Output of a DFT surrogate (not calculations).

Calculations on an amorphous SiO2–HfO2 dielectric stack incorporating a layer of Cs–Gd–O with cation fractions of 75% Cs and 25% Gd with ML-r2SCAN meta-GGA (remark: a learned potential made the glass; this method failed a lab check; the HfO2 is largely crystalline) yield a threshold shift of -1.772 V.